Estimated by a model fitted to DFT

With ML-predicted r²SCAN+rVV10, we obtain for a film of BeTe(110) on Pb₂ZrTiO₆(100) [perovskite (110)] a separation work of 1.61 J/m².